Surrogate-model predictions

I-42d CuGaS2(101) on P-4m2 AlInAs2(100) [zincblende (110)] by surrogate r²SCAN+rVV10 => work per unit area to separate the interface into two free surfaces 0.9 J/m²
P42/mnm RuO2(101) on Fd-3m TiW(100) [bcc (100)] by surrogate r²SCAN+rVV10 => work per unit area to separate the interface into two free surfaces 5.2 J/m²
FeCo(110) [Pm-3m]/ZnSnAs2(110) [I-42d] by surrogate r²SCAN+rVV10 (remark: this method failed a lab check: work of separation) => work per unit area to separate the interface into two free surfaces 2.5 J/m²
TaN(10-10) [P-6m2]/CaBr2(010) [Pnnm] by surrogate r²SCAN+rVV10 (remark: this method failed a lab check: work of separation) => work per unit area to separate the interface into two free surfaces 0.2 J/m²
HoHg(100) [Pm-3m]/PbS(110) [Fm-3m] by surrogate r²SCAN+rVV10 (remark: this method failed a lab check: work of separation) => work per unit area to separate the interface into two free surfaces 2.4 J/m²
In(101)/andalusite-type Al2SiO5(001) by surrogate r²SCAN+rVV10 (remark: this method failed a lab check: a work of adhesion's change between two substrates) => reversible work per unit area to separate the interface into two free surfaces 0.8 J/m²
P63/mmc Co(10-11) on Cmcm YGe(111) by surrogate r²SCAN+rVV10 => work per unit area to separate the interface into two free surfaces 2.9 J/m²
TaRu(101) [P4/mmm]/V(100) [Im-3m] by surrogate r²SCAN+rVV10 => work per unit area to separate the interface into two free surfaces 4.5 J/m²